Q: What does ML-HSE06 give for a vanadium dopant on a Mg site in Mg3SeO2 [Immm] (remark: further charges may be stable)?
A: The trap level E_t − E_v (+/0) is 1.73 eV.

Q: What does ML-r2SCAN with HSE06 band edges give for the point defect F_O in silver aluminium oxide [R-3m] (remark: further charges may be stable)?
A: The trap level E_t − E_v (+/0) is 2.68 eV.

Task: estimate the ML-r2SCAN with HSE06 band edges result for the point defect Ni_Na in NaEuIrH6 [F-43m] (remark: further charges may be stable).
Answer: trap level E_t − E_v (+/0) 1.05 eV

Q: What does ML-r2SCAN with HSE06 band edges give for Cl on O's site in MgV2O6 [Pbcn] (remark: further charges may be stable)?
A: The trap level E_t − E_v (+/0) is 2.53 eV.

Q: What does ML-r2SCAN+rVV10 with HSE06 band edges give for O on As's site in Ba3As14 [P21/c] (remark: further charges may be stable)?
A: The trap level E_t − E_v (+/0) is 0.77 eV.

Task: estimate the ML-r2SCAN+rVV10 with HSE06 band edges result for the point defect V_Li in ordered K0.5Li1.5Te [C2/m] (remark: further charges may be stable).
Answer: trap level E_t − E_v (+/0) 0.28 eV

Q: What does ML-DD-RSH-CAM give for the point defect V_O in Ba2PoO4 [I4/mmm] (remark: further charges may be stable)?
A: The trap level E_t − E_v (+/0) is 1.56 eV.

Q: What does ML-DD-RSH-CAM give for the point defect H_i in V3CuReSnO13 [P-1] (remark: further charges may be stable)?
A: The trap level E_t − E_v (+/0) is 1.21 eV.

Task: estimate the ML-r2SCAN with HSE06 band edges result for the point defect H_i in arsenopyrite (iron arsenide sulfide) (remark: further charges may be stable).
Answer: trap level E_t − E_v (+/0) 0.97 eV

Task: estimate the ML-HSE06 result for the point defect Ca_Ni in Ca2NiN2 [I4/mmm] (remark: further charges may be stable).
Answer: trap level E_t − E_v (+/0) 0.51 eV

Q: What does ML-r2SCAN with HSE06 band edges give for the point defect C_O in double perovskite Ba2TmNbO6 (remark: further charges may be stable; 4f levels left out)?
A: The trap level E_t − E_v (+/0) is 2.77 eV.

Q: What does ML-HSE06 give for the point defect Ti_Y in Y3ScO6 [Ia-3] (remark: further charges may be stable)?
A: The trap level E_t − E_v (+/0) is 3.78 eV.